Machine-learning estimates, not calculations

A K interstitial next to interstitial Mn in polar orthorhombic HfO2 was studied in ML-estimated HSE06, where its energy lowering upon pairing, K_i(+1) + Mn_i(+2) → K_i–Mn_i(+3) equals -0.21 eV.